Estimated by a model fitted to DFT

Q: What does ML-estimated r2SCAN give for migration of interstitial Ta in MoS2 [P63/mmc] (bulk 2H, charge +2)?
A: The long-range migration barrier is 1.67 eV.

Task: estimate the ML-r2SCAN result for Ca_Si bound to a nearest-neighbour Si vacancy in NiSi (orthorhombic).
Answer: energy barrier for diffusion (excluding formation) 2.08 eV

Task: estimate the estimated HSE06 result for N migration by the interstitial mechanism in YOF [R-3m] (rhombohedral, charge +1).
Answer: kinetic barrier to long-range diffusion 1.71 eV

Task: estimate the ML-predicted HSE06 result for the interstitial Ru atom in the +1 charge state in ZnSe [F-43m] (zinc-blende).
Answer: rate-limiting migration barrier 0.72 eV

Q: What does ML-HSE06 give for vacancy-mediated C diffusion in Al2O3 [R-3c] (corundum, on Al's site, paired with a vacancy of Al, charge -2)?
A: The kinetic barrier to long-range diffusion is 2.54 eV.

Q: What does ML-estimated HSE06 give for interstitial Si diffusion in LiTaO3 [R3c] (rhombohedral, charge +4)?
A: The migration barrier is 2.53 eV.

Task: estimate the estimated r2SCAN result for Hf migration by the interstitial mechanism in GaSb [F-43m] (zinc-blende, charge 0).
Answer: migration barrier 1.52 eV

Task: estimate the ML-estimated r2SCAN result for O hopping via vacancies in Ta [Im-3m] (bcc, on Ta's site, paired with a vacancy of Ta).
Answer: migration barrier 0.96 eV